{"compound": "a-Al₂O₃/Sr₃Ir interface", "method": "ML-r2SCAN", "remark": "a learned potential made the glass", "work of adhesion W_ad for rigid separation [J m⁻²]": 2.18}
{"compound": "amorphous Ti76Cu10W8H6 oxide", "method": "ML-r2SCAN", "remark": "a learned potential made the glass", "static dielectric constant ε_0": 27.0}
{"compound": "CuAlVO5", "space_group": "Pnma", "method": "ML-r²SCAN+U", "shear modulus μ [GPa]": 55}
{"compound": "Ba₃NAl₅", "space_group": "P6̄2m, #189", "method": "ML-r2SCAN", "predicted band-gap energy [eV]": 0.00}
{"compound": "MgHfFe₂", "space_group": "Fm3̄m, #225", "method": "ML-r2SCAN", "ω_p [eV]": 3.75}
{"compound": "SnGe₁₉Ru₁₂", "space_group": "I4̄3m, #217", "system": "(100) surface", "method": "ML-r2SCAN", "IP [eV]": 4.71}
{"compound": "CsHgScF6", "space_group": "P312", "system": "at 300 K", "method": "ML-r2SCAN", "κ_lat without phonon-isotope scattering [W m-1 K-1]": 0.76}
{"compound": "Ac2SnGe2", "space_group": "P4/mbm", "method": "ML-r2SCAN", "predicted band-gap energy [eV]": 0.00}
{"compound": "PbZrₓTi₁₋ₓO₃ (x = 0.5)/PbSnO₃ heterostructure on a (001) Ba₀.₅Pb₀.₅SnO₃ substrate", "method": "an ML model of a dielectric-dependent hybrid with spin–orbit coupling", "remark": "this method failed a lab check", "band offset VBM(first layer) − VBM(second layer) [eV]": 0.34}
{"compound": "BaZn2Ti2O7", "space_group": "Imm2", "method": "ML-r2SCAN", "m_e* [m₀]": 4.0}
{"compound": "SnTc₂O₈", "space_group": "P3̄m1, #164", "method": "ML-r2SCAN", "ΔH_f [eV per atom]": -1.54}
{"compound": "In0.25Ga0.75As/AlP0.125Sb0.875 on GaSb(110)", "method": "ML-HSE06 with spin–orbit coupling", "remark": "this method failed a lab check", "band offset VBM(first layer) − VBM(second layer) [eV]": 0.10}
{"compound": "Ba₂Ca₁₃", "space_group": "P1̄, #2", "system": "Ba/Ca site exchange, charge: 0", "method": "ML-r2SCAN", "formation energy of a close antisite pair [eV]": -0.14}
{"compound": "Sr on top of ZnO(101̄0)", "method": "ML-r2SCAN", "interfacial energy σ [J m⁻²]": -4.59}
{"compound": "Ba₂Cd₂B₂Te₄Se₃", "space_group": "Pbcm, #57", "method": "ML-r2SCAN", "r2SCAN-calculated ε_inf": 6.48}
{"compound": "melt-quenched amorphous hafnium lanthanum lead oxide (La/(Hf+La+Pb) = 0.44, Pb/(Hf+La+Pb) = 0.1)", "method": "ML-r²SCAN with HSE06's shift", "remark": "a learned potential made the glass; this method failed a lab check", "predicted Tauc gap energy E_T [eV]": 4.14}